IrPtZnGa (#47) was studied in ML-r2SCAN, where its intraband plasma frequency equals 5.74 eV. amorphous magnesium strontium germanium oxide (Sr/(Mg+Sr+Ge) = 0.33, Ge/(Mg+Sr+Ge) = 0.27) was studied in an ML model of a learned potential, where its density (d) equals 3.83 g/cm3. amorphous W47B34Mo19 was studied in ML-r2SCAN (remark: a learned potential made the glass), where its mass per unit volume equals 14.33 g/cm3. La6Te3As2Se3 (#33) was studied in ML-r²SCAN+rVV10, where its effective mass (holes) equals 0.83 m_e. Ir on Ca's site in CaZrV2O8 (I-4m2) was studied in ML-r²SCAN with HSE06 band edges (remark: further charges may be stable), where its (0/1-) charge transition level above the VBM equals 3.64 eV. Within ML-HSE06, Ag10PdBr17Cl8 (#12) is found to have an estimated band gap of 0.00 eV. Within ML-r2SCAN, Sm2Al4AgPd3RuAu3 (#38) is found to have a ΔE_f of -0.73 eV/atom. Within ML-HSE06, CsEuSnS4 (#11) is found to have an estimated band gap of 0.99 eV.